Surrogate-model predictions for materials that may not exist

| Formula | Space group | Functional | Remark | Result |
|---|---|---|---|---|
| orthorhombic Ba16Ti16O47S | Fmm2, no. 42 | ML-r²SCAN | - | V/N 13 Å³ per atom |
| Sr3CaMn8S16O48 | P-1 | ML-r2SCAN+U | - | normalized volume derivative of the magnetic moment, (V/M)(dM/dV) 0.0 |
| hexagonal PrZr5 | P-6m2, no. 187 | ML-r²SCAN | - | ε_2^inter(1.25 eV) 43 |
| MgMnIr2 | Pmm2 | ML-r²SCAN | - | average sound speed v_avg 3.0 km/s |
| Ti3NS2 | P-3m1 | ML-r²SCAN | - | lowest plasma frequency ω_p 3.4 eV |
| Ir (111) on Hf-terminated SrHfO3 (010) | - | ML-r2SCAN+rVV10 | this method failed a lab check | work of adhesion (limited to the metal's work of cohesion) 1.6 J/m2 |
| Ca5Fe2O8 | Immm | ML-HSE | - | estimated E_g^dir 3.3 eV |
| orthorhombic Na6Ge2PbSe3S3 | Imm2, no. 44 | ML-r2SCAN with spin–orbit coupling | - | k-linear spin-splitting coefficient of the valence band 0.205 eV Å |
| hexagonal NaZnAs | P6_3/mmc, no. 194 | ML-r2SCAN+rVV10 and r2SCAN | - | electron polaron effective mass 0.08 m_0 |
| film of tetragonal IrO2 (110) on cubic ZrIr3 (100) | - | ML-r2SCAN+rVV10 | - | Φ(IrO2) − Φ(ZrIr3) 1.4 eV |
| tetragonal Cs2CaCdAs2 | P-4m2, no. 115 | ML-HSE | - | estimated band-gap energy (incl. SOC) 1.3 eV |
| orthorhombic Ir2GeGa | Pmc2_1, no. 26 | ML-r²SCAN | - | lowest plasma frequency ω_p 2.5 eV |
| SiNi2Mo3O12 | Pmma | ML-r2SCAN+U | - | normalized volume derivative of the magnetic moment, (V/M)(dM/dV) 0.1 |
| trigonal BaMgRh2Ga2 | P-3m1, no. 164 | ML-r²SCAN | - | T_vis of a 10 nm film 31 % |
| hexagonal FZn2 | P6/mmm, no. 191 | ML-r²SCAN | - | heat of formation with spin-orbit effects included -1.2 eV per atom |
| monoclinic Sr2ScMoO6 | C2/m, no. 12 | ML-r2SCAN and HSE06 | - | highest polar longitudinal optical phonon frequency 780 cm^-1 |